Surrogate-model predictions

We ran ML-estimated hybrid DFT (HSE06) on a nearest-neighbor As_C–Mo_Si pair in 4H-carborundum and found that its E_b for As_C[+] + Mo_Si[-] ⇌ (As_C-Mo_Si)[0] (positive = bound) is 1.1 eV.

We ran ML-predicted hybrid DFT (HSE06) on a nearest-neighbor K_Hf–Zr_Hf pair in polar orthorhombic hafnium(IV) oxide (Pca2₁) and found that its E_b for Fermi level at the host's own trapped hole's level (positive = bound) is -0.03 eV.

We ran ML-predicted hybrid DFT (HSE06) on a nearest-neighbor Sn_Al–V_O pair in sapphire (aluminum(III) oxide) and found that its E_b for E_F at midgap (positive = bound) is 2.04 eV.

When a nearest-neighbor Nb_Zr–Crᵢ pair in monoclinic zirconium(IV) oxide (P2₁/c) is calculated with ML-hybrid DFT (HSE06), the E_b for Fermi level at the host's own trapped hole's level (positive = bound) is -0.41 eV.

When Al on a lattice site paired with vanadium in an interstitial position in Ge (germanium) is calculated with ML-estimated hybrid DFT (HSE06), the E_b for Al_Ge[-] + vanadiumᵢ[+] ⇌ (Al_Ge-vanadiumᵢ)[0] (positive = bound) is 0.6 eV.

We ran ML-estimated hybrid DFT (HSE06) on a nearest-neighbor Cl_N–V_Ga pair in GaN (gallium mononitride) and found that its E_b for E_F at the VBM (positive = bound) is 1.54 eV.

When Ga on O's site next to interstitial Ni in β-Ga2O3 (C2/m) is calculated with ML-predicted hybrid DFT (HSE06), the E_b for neutral pair from neutral constituents (positive = bound) is 1.37 eV.